Neural-network predictions for possibly hypothetical materials:

Within ML-r2SCAN+U, Ba2Co3Cu4Ag3F24 (P21) is found to have an effective mass (holes) of 17.5 m0.